1. As2 F12 Pd1 in P-1: ML-r²SCAN+rVV10 me* 18.2 m_0
2. SrSi on AlGaN2(000-1): ML-r²SCAN interfacial energy per unit area (γ_int) 1.05 J/m2
3. Al2B8AsS6NO6 in F-43m: ML-r²SCAN average linear thermal expansion coefficient at 300 K 4.2 10⁻⁶/K
4. In–Hf–Al–O glass (24 at.% In, 9.5 at.% Hf, 4.6 at.% Al and 61.9 at.% O): ML-r²SCAN+rVV10 (remark: a learned potential made the glass) mass density ρm 7.21 g/cc
5. amorphous Si78Co22 oxynitride with 70% N: ML-r²SCAN+rVV10 (remark: a learned potential made the glass) mass density ρm 3.34 g/cc
6. SrZrO3/PbZr0.75Ti0.25O3 on SrSnO3(001): an ML model of a dielectric-dependent hybrid with spin–orbit coupling (remark: this method failed a lab check) valence band offset ΔEv (positive if lower in PbZr0.75Ti0.25O3) -1.35 eV
7. Si1−xGex (x = 0.71875)–Si1−xGex (x = 0.59375) heterointerface, pseudomorphic on GaAs(001): ML-HSE06 with spin–orbit coupling (remark: this method failed a lab check) valence band offset ΔEv (positive if lower in Si0.40625Ge0.59375) 0.07 eV
8. Al1 In1 N2 in Pmc21, point defect Sn_In: ML-r²SCAN with HSE06 band edges (remark: further charges may be stable) transition level ε(+/0) measured from the VBM 2.48 eV
9. O4 Tl3 V1 in P63, (10-10) face: ML-r²SCAN+rVV10 ionization potential (IP) 5.59 eV
10. Co1 Mg1 Sn1 in P4/nmm: ML-r²SCAN shear modulus μ 38.5 GPa
11. SrSc12Te19 in P63/mmc, (10-10) surface: ML-r²SCAN γ_surf 0.42 J/m2
12. Mg2 O4 Si1 in P21/c, point defect F_O, growth conditions giving the lowest defect formation energy: ML-r²SCAN with HSE06 band edges (remark: further charges may be stable) energy of defect formation with the Fermi level at the gap centre 0.42 eV
13. C16H22Br2N2 in P-1: ML-r²SCAN average linear thermal expansion coefficient at 300 K 25.1 10⁻⁶/K
14. Hf1 N5 Sc4 in Immm, (001) face: ML-r²SCAN γ_surf 1.51 J/m2
15. Mg2 N6 Sc1 Ta3 in C2/m, (001) face: ML-r²SCAN γ_surf 2.05 J/m2
16. Ag1 Ni2 Ta1 in Fm-3m: ML-r²SCAN predicted bandgap energy 0.00 eV
17. BaCdGeS4 in Ama2: ML-r²SCAN+rVV10 formation enthalpy -1.20 eV atom⁻¹
18. K2Sn(AsO4)2 in P-3, As migration by the interstitial mechanism, charge: 2, path: the easiest: ML-r²SCAN on a learned potential's paths activation energy for migration 0.97 eV
19. Ca3 Si2 Sr1 in P21/m, temperature: 300: ML-r²SCAN r2SCAN-BTE orientationally averaged lattice thermal conductivity at 300 K in the isotopically pure limit 1.61 W/mK
20. TlBiGe2O6 in C2, (001) surface, from the bulk band edges: ML-r²SCAN ionization potential (IP) 5.72 eV
21. Bi1 Mg1 Sb1 Sr2 in Cmc21, point defect Ni_Bi: ML-HSE06 (remark: further charges may be stable) transition level ε(0/-) measured from the VBM 0.42 eV
22. Ga2 Se1 Te2 in Cc, at T = 300 K: ML-r²SCAN+rVV10 lattice thermal conductivity κ_pure of isotopically pure material 3.15 W/mK
23. Ba7CdAg7P9 in P21: ML-r²SCAN electronic dielectric permittivity εel (r2SCAN meta-GGA) 11.4
24. Cr1 Mn2 Nb3 in I4/mcm, (001) face: ML-r²SCAN vacuum work function 3.84 eV
25. Mn3VS6 in P1: ML-r²SCAN+rVV10, quasi-harmonic to first order average linear CTE at 300 K (r2SCAN) 13.5 10⁻⁶/K
26. amorphous Ti75W18B7: ML-r²SCAN (remark: a learned potential made the glass) mass density ρm 7.17 g/cc
27. Si–Y–Al–O glass (22.4 at.% Si, 9.6 at.% Y, 3.6 at.% Al and 64.5 at.% O): ML-r²SCAN+rVV10 (remark: a learned potential made the glass) formation energy -3.23 eV atom⁻¹
28. AuCuP glass (atomic ratio Au:Cu:P = 25:22:53): ML-r²SCAN (remark: a learned potential made the glass) mass density ρm 8.05 g/cc
29. La1 Nb1 O6 Pt1 in P-1: ML-r²SCANh high-frequency dielectric constant 5.04
30. NaNbO3/Sr0.5Pb0.5SnO3 on BiSc0.75In0.25O3(001): an ML model of a dielectric-dependent hybrid with spin–orbit coupling (remark: this method failed a lab check) conduction band offset ΔEc (positive if lower in NaNbO3) 0.57 eV
31. Pmn21 Ag3AsS4(110)/Fm-3m Au(111) interface: ML-r²SCAN+rVV10 (remark: this method failed a lab check) W_sep 1.00 J/m2
32. Ag1 Se2 Ti1 in R3m: ML-LDA formation enthalpy -0.77 eV atom⁻¹